According to ML-r2SCAN+rVV10, C5H6O4Se3 in Imm2 has a volume of 12.1 Å³/atom.